Throughout this document, values are a machine-learned model's estimates of what the named functional would produce, not calculations or measurements. Some random noise has been added.

What does ML-predicted r2SCAN+rVV10 give for the work of separation of the CoAl(110)/Co-ended FeSi-type CoSi(111) junction incorporating 1.2e15 atoms/cm² of B (remark: this method has passed no lab check, and failed one on pairs that react)? 3.15 J/m2.
If ML-predicted r2SCAN+rVV10 is used for Au(001) bonded to HfGeO4(001) (scheelite structure) with an amount of H equivalent to 0.62 ML in between (remark: this method failed a lab check: a work of adhesion's change between two substrates), the resulting relaxed work of separation (cost per unit area of detaching the film, with the impurity on the more favourable face) is 0.56 J/m2.
Q: What is the ML-predicted r2SCAN work of adhesion (energy per area to part the interface into relaxed surfaces, leaving the impurity where the energy is lower) for an interface holding 3.7 F atoms per square nanometre between Al3Sc(111) and anti-CdI2-type Ta2C(0001) (remark: not checked against measurements)? A: 2.1 J/m2.
The work of adhesion (energy per area to part the interface into relaxed surfaces, leaving the impurity where the energy is lower) for a film of TiN(001) on C49-type TiSi2(111) with H at a coverage of 1/4 ML at the interface (remark: not checked against measurements), according to ML-predicted r2SCAN, is 0.46 J/m².
Here the relaxed work of separation for molybdenum disilicide-type WSi2(001) coated with Ga(010), with Zr at a dose of 1.3e15 cm^-2 at the boundary (remark: not checked against measurements) is given by ML-predicted r2SCAN as 3.1 J/m2.
Within ML-predicted r2SCAN, the relaxed separation energy per unit area for the Bi(0001)-on-Ta-ended TaB2(0001) (aluminium diboride structure) interface carrying a sheet density of 2.4e14 O atoms per cm² (remark: not checked against measurements) comes to 1.4 J/m².
Evaluating the impurity-modified work of separation for an overlayer of Pb(001) on NiSi(011) (MnP structure) with N at a dose of 3.0e14 cm^-2 at the buried interface (remark: this method has passed no lab check, and failed one on pairs that react) with ML-predicted r2SCAN+rVV10 gives 1.3 J/m2.
With ML-predicted r2SCAN+rVV10, the film-substrate work of separation (including relaxation, with the impurity remaining on the surface where it is more stable) for the RuAl(110)/SrHfO3(001) (orthorhombic perovskite structure) stack with 1/4 ML of B between the layers (remark: this method failed a lab check: a work of adhesion's change between two substrates) is 2.0 J/m².
The ML-predicted r2SCAN value of the work of separation (relaxed separated slabs minus the joined interface, per unit area, with the impurity on its preferred side) for In(101) in contact with La-ended X1 oxyorthosilicate-type La2SiO5(010) across an interface containing C at 3/4 monolayer coverage (remark: not checked against measurements) is about 0.1 J/m².
Turning to a layer of Au(001) on a substrate of GeO2(100) (rutile structure) with S at 1/3 monolayer coverage sandwiched between them (remark: not checked against measurements), the ML-predicted r2SCAN relaxed film-substrate work of separation amounts to 0.1 J/m2.
ML-predicted r2SCAN+rVV10 | W(110) in contact with anti-CdI2-type Nb2C(0001) across an interface containing 1/2 ML of N (remark: this method has passed no lab check, and failed one on pairs that react) | relaxed work of adhesion | 4.4 J/m2
The ML-predicted r2SCAN+rVV10 relaxed separation work for an overlayer of Cu(111) on rock salt-type HfN(001) with 7.8 atoms/nm² of B at the buried interface (remark: this method has passed no lab check, and failed one on pairs that react) is about 3.6 J/m2.
